Estimates for ideal, clean interfaces

monoclinic CuAl(001)/Cu3Au-type NbIr3(100) by ML-r2SCAN+rVV10 → ideal work of separation 5.8 J/m2
hexagonal Be(0001)/bct In(101) by ML-r2SCAN+rVV10 → ideal work of separation 1.4 J/m2
hexagonal NiAs(10-10)/cubic MnS(100) by ML-r2SCAN+rVV10 (remark: this method failed a lab check: work of separation) → ideal work of separation 0.7 J/m2
face-centered cubic Pt(100)/rhombohedral RbTmO2(10-11) by ML-r2SCAN+rVV10 (remark: this method failed a lab check: work of separation) → ideal work of separation 0.8 J/m2
Fm-3m Co2MnSi(110) on Fm-3m Co2MnAl(100) by ML-r2SCAN+rVV10 → ideal work of separation 4.4 J/m2
α-Th(110)/hexagonal WB2(10-12) by ML-r2SCAN+rVV10 → ideal work of separation 3.4 J/m2
orthorhombic Ag5SbS4(010)/rhombohedral RbYS2(10-14) by ML-r2SCAN+rVV10 → ideal work of separation 0.6 J/m2
I4/mcm Zr2Ni(101) on P63mc ZnO(10-10) by ML-r2SCAN+rVV10 (remark: this method failed a lab check: work of separation) → ideal work of separation 3 J/m2